# A fitted model's guesses for possibly hypothetical materials

[ML-DFT-r2SCAN] Mn3As (Pm-3n), (210) surface: WF = 4.03 eV
[ML-r2SCAN with HSE06 band edges] Al4InAs5 (P-43m), Mg on In's site (remark: further charges may be stable): acceptor ionization energy (0/−) = 0.09 eV
[ML-r2SCAN+rVV10] ScTaIr2Sb2 (P2/m), (001) surface, from the bulk band edges: ionization potential = 4.17 eV
[ML-DFT-r2SCAN] orthorhombic BMnS4W (Imma): plasma frequency ωp = 1.59 eV
[ML-r2SCAN+rVV10 with HSE06 band edges] Pm-3m ScRh3(100) on P63/mmc BN(0001) (remark: this method failed a lab check): electron injection barrier = 2.41 eV
[ML-r2SCAN+rVV10] P4/mmm FePt (100) on a F-43m LiZnP (110) substrate (remark: this method failed a lab check): work of separation = 2.46 J m-2
[ML-r2SCAN+rVV10] cubic IrS6Y3 (F-43m): bulk modulus B0 = 78 GPa
[ML-vdW-DF-cx] (31-1)-oriented monoclinic NpSe3 surface (P21/m): ionization potential = 5.28 eV
[ML-r2SCAN+rVV10] amorphous Zn22.3Ti19O55.8N2.9 (remark: a learned potential made the glass): energy of formation from the elements = -2.48 eV per atom
[ML-r2SCAN with HSE06 band edges] Au2Pb contact on β-Ga2O3 (100) (remark: this method failed a lab check): electron injection barrier = 0.43 eV
[ML-DFT-r2SCAN] amorphous B:H (26 at.% H, 2.272 g/cm3) (remark: a learned potential made the glass): total dielectric constant (electronic + ionic) = 13.1
[ML-r2SCAN+rVV10] monolayer GaTe/HfSiS: unrelaxed W_sep = 0.29 J m-2
[ML-DFT-r2SCAN] amorphous iron-gallium-titanium-boron (68 at.% Fe, 16 at.% Ga, 5 at.% Ti and 11 at.% B) (remark: a learned potential made the glass): energy of formation from the elements = 0.00 eV per atom
[ML-DFT-r2SCAN] Ti (P63/mmc), dilute Si solute: impurity solution energy relative to its pure element = -1.37 eV
[ML-DFT-r2SCAN] amorphous B16W12.8P2.5O68.7 (remark: a learned potential made the glass): total dielectric constant (electronic + ionic) = 6.85
[ML-DFT-HSE06] orthorhombic Lu2O5Zn2 (Pnma): high-frequency dielectric constant ε∞ = 3.62